Neural-network predictions for possibly hypothetical materials (not simulated directly):

Formula	Space group	Functional	Bandwidth of hyperbolic dispersion [eV]
V$_{4}$CaN$_{6}$	Cmcm	ML-DFT (r2SCAN)	0.150
Ga$_{6}$RhSc$_{2}$	C2/m	ML-DFT (r2SCAN)	0.000
Zn$_{2}$Cu$_{4}$Hf$_{3}$	C2/m	ML-DFT (r2SCAN)	0.000
MgNi15Cu4	P4/mmm	ML-DFT (r2SCAN)	0.000
Y$_{6}$C$_{2}$BiS$_{3}$	C2/m	ML-DFT (r2SCAN)	0.000
Y5In5Sn4Sb4Pd2	P4mm	ML-DFT (r2SCAN)	0.000
ScPd8Cu2	C2/m	ML-DFT (r2SCAN)	0.000
Ru$_{5}$MoZr$_{2}$B$_{2}$	P4/mbm	ML-DFT (r2SCAN)	0.000
Ca4YIn6Sn9Au	P4/nmm	ML-DFT (r2SCAN)	0.000
Au$_{2}$Zn$_{3}$Sc	P4/mmm	ML-DFT (r2SCAN)	0.000
GaCuIrMg$_{3}$Y$_{3}$	P$\bar{6}$	ML-DFT (r2SCAN)	0.000
IrRu$_{5}$Nb$_{2}$	Pbam	ML-DFT (r2SCAN)	0.000